Estimated by a model fitted to DFT

cubic YNi2(110) deposited on cubic Na(110) was studied in estimated r2SCAN+rVV10, where its work of separation equals 1.3 J/m².
Within estimated r2SCAN+rVV10, P-6m2 LiPd(0001) on Pm-3m UO3(110) (remark: this method failed a lab check: work of separation) is found to have a work of separation of 2.65 J/m².
hexagonal PtSn(10-10) deposited on tetragonal MnPd(001) was studied in estimated r2SCAN+rVV10, where its work of separation equals 2.95 J/m².
Within estimated r2SCAN+rVV10, trigonal La2O3(0001) deposited on orthorhombic TlF3(101) is found to have a work of separation of 2.01 J/m².
I41md NbP(103) on P63/mmc Ti2InN(10-10) was studied in estimated r2SCAN+rVV10, where its work of separation equals 1.94 J/m².
Within estimated r2SCAN+rVV10, rhombohedral CuAlO2(01-12) deposited on cubic Cu3TaSe4(100) is found to have a work of separation of 0.58 J/m².
Within estimated r2SCAN+rVV10, Fm-3m ThN(100) on Fm-3m Pt(111) is found to have a work of separation of 4.13 J/m².
Within estimated r2SCAN+rVV10, orthorhombic SiSe2(110) deposited on cubic MgAl2O4(100) is found to have a work of separation of 0.26 J/m².